Estimates, from a fitted model

# ML-estimated high-frequency dielectric constant
YAl₀.₂Ga₀.₈O₃ (space group Pnma), 3.63
Bi₂Te₁.₉S₁.₁, 23.1
MoSe₃, 11.3
Si2Se, 9.0
CdB₂S₄, 5.5
MgSb₂Si, 10.4
Pb₀.₃Sn₀.₇Te, 43.8
Sn₀.₁₅Ge₀.₈₆S (space group R3m), 12.5
CaSrO₂, 3.44
Li₀.₄₈Na₀.₅₂IO₃, 3.27
Ba₂Li₂FeB₆Se₁₃, 5.4
Sm₂MgO₄ (space group I4/mmm), 4.10
LaAlGeO5, 3.45
Cd₀.₉₃Zn₀.₀₇As₂, 11.1
TlCl0.4I1.6, 6.1
Fe₀.₉Cu₀.₁Cr₂S₄ (space group Fd3̄m), 11.7
Ag₂ZnGeS₄, 5.9
C₀.₉₆Sb₀.₀₄, 6.2
BeSiP2, 8.5
LuBiBr6, 4.25
NbLiSiS₅, 6.7
Sn₀.₂₆TePb₀.₇₄, 36.7
K2WF8, 2.10
Pb₀.₆₁Sn₀.₃₉Te, 38.7